# A fitted model's guesses (not calculations)

We ran ML-r²SCAN+rVV10 on amorphous Y55Ta45 oxide (remark: a learned potential made the glass) and found that its mass density is 6.79 g/cm3. We ran ML-r²SCAN+rVV10 on P2₁/c Pd₇Se₂(100)/P6₃/mmc WSe₂(0001) (remark: this method failed a lab check) and found that its ideal work of separation is 0.88 J/m^2. When NaNdS₂ (0001) (R3̄m) is calculated with ML-r²SCAN+rVV10, the surface energy σ is 0.58 J/m^2. When amorphous Al81Si19 oxynitride with 50% N is calculated with ML-r²SCAN (remark: a learned potential made the glass), the static dielectric constant is 9.2. When P63/mmc Ti(0001) on I-4m2 KGa3(112) is calculated with ML-r²SCAN+rVV10 with HSE06 band edges (remark: this method failed a lab check), the φ_Bn is 0.38 eV. We ran ML-r²SCAN on Li₃Rh₂ (101̄1) (P6₃/mmc) and found that its surface energy σ is 1.10 J/m^2. When IIrAs₂Se₆ (C2/m) is calculated with ML-HSE, the estimated band-gap energy is 0.57 eV. We ran ML-DD-RSH-CAM on a Li atom occupying a Sr lattice site (Li_Sr) in SrIn₂O₄ (strontium indate) (Fd3̄m) (remark: further charges may be stable) and found that its (1+/0) thermodynamic transition level above the valence band edge is 1.41 eV. When NaMgPb (101̄0) (P6₃/mmc) is calculated with ML-r²SCAN, the work function φ is 2.94 eV. We ran ML-r²SCAN on GdV₃O₉ (P2) and found that its ε_∞ (r2SCAN) is 3.73. When Fe₉Ir₃Pt₈W₂ (R3) is calculated with ML-r²SCAN, the shear modulus G is 89 GPa. When amorphous Sb32Si12Te33S23 is calculated with ML-r²SCAN+D3 (remark: a learned potential made the glass), the energy of formation per atom is -0.17 eV atom⁻¹.